Properties predicted by machine learning for known or invented materials (not simulated directly)

## crystalline AlTaC2 on amorphous ZrO2 with 4.5 O/nm² between them
ML-r2SCAN meta-GGA results
remark: a learned potential made the glass; this method failed a lab check
effective work function: 3.7 eV

## LaAl0.5Sc0.5O3–LaAl0.75Sc0.25O3 heterointerface grown on SrHf0.5Ge0.5O3(001)
an ML model of a dielectric-dependent hybrid with spin–orbit coupling results
remark: this method failed a lab check
electron barrier from the first layer into the second: -0.4 eV

## InGaP (43.75% In)–Zn0.6875Mg0.3125S0.625Te0.375 heterointerface grown on Al0.125Ga0.875P(001)
ML-HSE06 with spin–orbit coupling results
remark: this method failed a lab check
electron barrier from the first layer into the second: 0.0 eV

## BaCr2CuO8 [#148]
ML-r2SCAN+U and HSE06 results
electronic permittivity: 4.0